{"compound": "Nb2Cr2C3", "space_group": "P4/mmm", "system": "(111) surface", "method": "ML-r2SCAN", "E_surf [J m⁻²]": 1.97}
{"compound": "triclinic (NH3FH)P3H2F2N9", "space_group": "P1", "method": "ML-r2SCAN+rVV10", "hole effective mass m_p* [m₀]": 6.4}